Source of all values: a machine-learned model estimating the named method's output, not calculations or measurements. Some random noise has been added.

In the case of the Ru interstitial immediately neighbouring interstitial Li in germanium, the neutral-state binding energy from ML-estimated HSE06 is 1.1 eV.
According to ML-estimated HSE06, the interstitial trapping energy for a monovacancy with one N substituted in its first shell in Si after capturing an extra Fe atom between lattice sites (remark: all defects neutral) equals 3.2 eV.
Entry for Mg on the Si sublattice where NiAs2 meets Si(001) (remark: an idealized interface): ML-estimated r2SCAN interface segregation energy (lowest-energy interface site minus semiconductor bulk site) = -2.7 eV.
Within ML-estimated HSE06, the defect-pair binding energy for the nearest-neighbour configuration of the In_Si substitutional defect and P substituting for O in ZrSiO4 (I41/amd) (remark: all defects neutral) comes to 2.6 eV.
The ML-estimated HSE06 binding energy for one In atom in place of a host Sn atom adjacent to Mg on the Sn sublattice in litharge-type SnO (remark: all defects neutral) is about 0.4 eV.
In ML-estimated r2SCAN, the energy of segregation (dopant at the optimal interface site minus dopant in the semiconductor) associated with a single Zn interstitial at the interface that Si(111) forms with Ti2Ga3 (remark: an idealized interface) is -2.8 eV.
Estimated neutral complex binding energy for C on the Y sublattice and interstitial Mn on neighbouring sites in bixbyite Y2O3 (ML-estimated HSE06): 4.17 eV.
Turning to the Pd(111)/polar orthorhombic hafnia-type HfO2(110) stack with a sheet density of 2.7e14 H atoms per cm² between the layers (remark: not checked against measurements), the ML-estimated r2SCAN relaxed interfacial work of separation amounts to 1.2 J/m2.
